Machine-learning estimates, not calculations

Compound	Space group	Case	Method	Remark	Result
4H-SiC	-	pair made of a Cr substitutional on C and a Sb substitutional on Si (Cr_C–Sb_Si)	ML-HSE	-	binding energy of the complex for (Cr_C-Sb_Si)⁰ from Cr_C⁻¹ + Sb_Si⁺¹ (energy cost of separating the pair) 1.04 eV
α-Al2O3	R-3c	Ba on Al's site next to S on O's site	ML-predicted HSE	shallow levels aren't counted	(+3/+1) defect level above the top of the valence band 1.68 eV